Estimates for ideal, clean interfaces

Fd-3m LaRu2(111) on P4/nmm TmOI(001)
functional: estimated r2SCAN+rVV10
remark: this method failed a lab check: work of separation
ideal work of separation: 0.89 J m-2